Estimates, from a fitted model

ML-estimated band gap [eV]
Si0.95Ge0.05Sn | 0.82
La0.9Ce0.1As3O9 | 5.06
ZrNi0.04Co0.96Sb | 0.86
O0.2B0.8 | 3.26
Li4Y3NbS9 | 2.17
Mg0.3Ni0.7PbO3 | 1.56
Ba2As1.8Bi0.2Se5 | 1.37
Rb0.96K0.04PH2O4 | 7.10